Estimates, from a fitted model

Columns: ML-estimated Debye temperature θ_D [K]; ML-estimated hardness [GPa]; ML-estimated thermal conductivity κ [W/mK]; ML-estimated Young's modulus [GPa]; ML-estimated volume per atom [Å³]
Nd4Ta2Al10Cr5 348 6.1 3.7 140 18.3
As2MoO 319 5.6 5.9 130 16.4
CaPt2Ge2 195 4.40 20 68 18.4
Ba5Bi3 140 1.16 0.9 38 44
La4ScRu3Al2 213 4.54 2.0 76 23
tetragonal Sr2Mn2CuP2O2 (I4/mmm) 311 5.9 2.6 130 16.2
Eu2Ge14B3Mo9Rh6 361 8.2 3.4 210 15.2
Sc3Ge5 386 4.13 17 140 18.2
monoclinic Ni2PbO4 (P21/c) 356 6.5 4.8 140 11.1
CaCr(SeO4)2 370 4.27 2.2 77 13.3
Mn(SbS3)2 227 1.66 2.0 45 22
TaFe1.23Te2.99O0.01 182 2.22 1.9 53 24
CsRe2Sb2 162 3.42 3.9 56 29
NbMnP0.95As0.05 474 10.6 13 300 13.5
GaRuP 421 9.1 10 220 14.6
NaAl0.99Ga0.01Si 376 2.42 4.2 55 21